Machine-learning estimates, not calculations

When B2 TbZn (100)/orthorhombic TiSi (110) is calculated with surrogate r²SCAN+rVV10, the work of interfacial separation is 3.01 J/m2. When the Ag (111)/corundum-type In2O3 (11−20) interface is calculated with surrogate r²SCAN+rVV10 (remark: this method failed a lab check: a work of adhesion's change between two substrates), the work of separation (WoS) is 1.08 J/m2.